Neural-network predictions for materials that may not exist (not calculations).

an ML model of a dielectric-dependent hybrid+SOC run on BaGe0.5Hf0.5O3/Pb0.5Ba0.5TiO3 heterojunction on KTa0.25Sb0.75O3(001) (remark: this method failed a lab check) finished: valence band offset Ev(BaHf0.5Ge0.5O3) − Ev(Ba0.5Pb0.5TiO3) = -1.15 eV
an ML model of a dielectric-dependent hybrid+SOC run on YInO3/BiGaO3 heterojunction on LaGaO3(001) (remark: this method failed a lab check) finished: valence band offset Ev(YInO3) − Ev(BiGaO3) = -0.74 eV
an ML model of a dielectric-dependent hybrid+SOC run on PbSn0.5Ti0.5O3/NaNbO3 on SrTiO3(001) (remark: this method failed a lab check) finished: valence band offset Ev(PbSn0.5Ti0.5O3) − Ev(NaNbO3) = 0.97 eV
an ML model of a dielectric-dependent hybrid+SOC run on YScO3/Na0.5K0.5NbO3 heterojunction on GdScO3(001) (remark: this method failed a lab check) finished: valence band offset Ev(YScO3) − Ev(K0.5Na0.5NbO3) = -0.11 eV
an ML model of a dielectric-dependent hybrid+SOC run on KSbO3/SrTiO3 heterojunction on BaHf0.25Ti0.75O3(001) (remark: this method failed a lab check) finished: valence band offset Ev(KSbO3) − Ev(SrTiO3) = -0.64 eV
an ML model of a dielectric-dependent hybrid+SOC run on BaGe0.5Hf0.5O3/Ca0.5Ba0.5ZrO3 heterojunction on NaTaO3(001) (remark: this method failed a lab check) finished: valence band offset Ev(BaHf0.5Ge0.5O3) − Ev(Ba0.5Ca0.5ZrO3) = 0.07 eV
an ML model of a dielectric-dependent hybrid+SOC run on Bi0.5Y0.5InO3/Pb0.5Ca0.5SnO3 heterojunction on BaSnO3(001) (remark: this method failed a lab check) finished: valence band offset Ev(Y0.5Bi0.5InO3) − Ev(Ca0.5Pb0.5SnO3) = 0.29 eV
an ML model of a dielectric-dependent hybrid+SOC run on Bi0.5La0.5LuO3/SrSnO3 heterojunction on BaZr0.75Sn0.25O3(001) (remark: this method failed a lab check) finished: valence band offset Ev(La0.5Bi0.5LuO3) − Ev(SrSnO3) = 1.35 eV
an ML model of a dielectric-dependent hybrid+SOC run on La0.5Bi0.5Al0.75Sc0.25O3/NaSb0.5Ta0.5O3 heterojunction on Ba0.5Sr0.5TiO3(001) (remark: this method failed a lab check) finished: valence band offset Ev(La0.5Bi0.5Al0.75Sc0.25O3) − Ev(NaTa0.5Sb0.5O3) = 0.73 eV
an ML model of a dielectric-dependent hybrid+SOC run on β-Ga2O3/β-AlGaO3 on β-Al2O3(010) (remark: this method failed a lab check) finished: valence band offset Ev(β-Ga2O3) − Ev(β-AlGaO3) = 0.03 eV
an ML model of a dielectric-dependent hybrid+SOC run on PbHfO3/Sr0.5Ba0.5HfO3 heterojunction on SrHf0.75Sn0.25O3(001) (remark: this method failed a lab check) finished: valence band offset Ev(PbHfO3) − Ev(Ba0.5Sr0.5HfO3) = 1.22 eV
an ML model of a dielectric-dependent hybrid+SOC run on BaGe0.5Sn0.5O3/KNbO3 heterojunction on BiInO3(001) (remark: this method failed a lab check) finished: valence band offset Ev(BaSn0.5Ge0.5O3) − Ev(KNbO3) = -0.17 eV
an ML model of a dielectric-dependent hybrid+SOC run on Ba0.5Pb0.5ZrO3/YLuO3 on SrTiO3(001) (remark: this method failed a lab check) finished: valence band offset Ev(Ba0.5Pb0.5ZrO3) − Ev(YLuO3) = 0.12 eV
an ML model of a dielectric-dependent hybrid+SOC run on Ba0.5Pb0.5Hf0.5Ti0.5O3/LaLuO3 on Ba0.5Sr0.5Zr0.75Sn0.25O3(001) (remark: this method failed a lab check) finished: valence band offset Ev(Ba0.5Pb0.5Hf0.5Ti0.5O3) − Ev(LaLuO3) = 0.11 eV
an ML model of a dielectric-dependent hybrid+SOC run on NaSbO3/La0.5Y0.5LuO3 on LSAT(001) (remark: this method failed a lab check) finished: valence band offset Ev(NaSbO3) − Ev(La0.5Y0.5LuO3) = -1.46 eV
an ML model of a dielectric-dependent hybrid+SOC run on Ba0.5Ca0.5Hf0.25Sn0.75O3/NaSb0.5Ta0.5O3 heterojunction on PbTiO3(001) (remark: this method failed a lab check) finished: valence band offset Ev(Ba0.5Ca0.5Hf0.25Sn0.75O3) − Ev(NaTa0.5Sb0.5O3) = -0.04 eV